At the ML-r2SCAN level, NbO on CdZnTe2(001) shows an interface energy of -0.44 J/m². At the ML-r2SCAN+U level, the zinc iron chromium oxide ZnFeCrO4 in P4_122 shows a mean electron effective mass of 6.3 electron masses.